Learned estimates of DFT results for possibly hypothetical materials (not simulated directly)

| compound | symmetry | theory | remark | result |
|---|---|---|---|---|
| Ge1 K4 O6 Pt1 | C2 | ML-HSE06 | - | predicted band gap 3.75 eV |
| Rh(111) on VB(111) (CrB structure) | - | ML-r²SCAN+rVV10 | this method failed a lab check | interfacial cleavage energy 5.27 J m-2 |